amorphous Ga59Ta41 was studied in ML-r2SCAN+rVV10 (remark: a learned potential made the glass), where its elastic modulus (E) equals 126 GPa.

Ti(0001)/fcc Co(111) was studied in ML-r2SCAN+rVV10 (remark: this method failed a lab check), where its work of separation equals 5.3 J/m².

Zn2V9S6 (P-62m) was studied in ML-HSE, where its predicted energy band gap equals 0.0 eV.

A zinc-on-tellurium antisite defect in monoclinic CaZn2Te3 (Cc) was studied in ML-r2SCAN+rVV10 with HSE06 band edges (remark: further charges may be stable), where its ε(0/+) − E_v equals 1.1 eV.

Within ML-r2SCAN+U, Ag2MnTeO6 (Imma) (at 300 K) is found to have a phonon thermal conductivity of the isotopically pure crystal of 2.1 W m-1 K-1.

Within ML-r²SCAN, monoclinic Ba8Sr3 (C2/m) is found to have a plasma frequency ω_p of 1.2 eV.

The (110) surface of V12Ir3Pt (Pm-3n) was studied in ML-r²SCAN, where its work function φ equals 4.1 eV.

tetragonal Sr3MgZn3AgGeIr (P4/mmm) was studied in ML-r²SCAN, where its plasma frequency ω_p equals 3.3 eV.